Output of a DFT surrogate for known or invented materials

formula & space group & functional & P-wave velocity V$_P$ [km/s] \\
\hline
cubic GePtCuZn & F$\bar{4}$3m & ML-r2SCAN meta-GGA & 3.86 \\
cubic Sr$_4$CuNb$_3$O$_{12}$ & Im$\bar{3}$m & ML-r2SCAN meta-GGA & 6.45 \\
Sr2Hf4Ag3Ir4Pd & I-4m2 & ML-r2SCAN meta-GGA & 3.81 \\
trigonal NiAu$_2$Sn$_6$ & P$\bar{3}$m1 & ML-r2SCAN meta-GGA & 3.33 \\
Zn2CO4 & I-42m & ML-r2SCAN meta-GGA & 5.13 \\
cubic Ni$_4$CuGa$_3$ & Im$\bar{3}$m & ML-r2SCAN meta-GGA & 5.18 \\
orthorhombic Y$_{11}$Mg$_{11}$MnCo$_4$Pd$_6$ & Cmmm & ML-r2SCAN meta-GGA & 4.49 \\
cubic Ba$_4$As$_2$Se & Fd$\bar{3}$m & ML-r²SCAN+rVV10 & 2.90 \\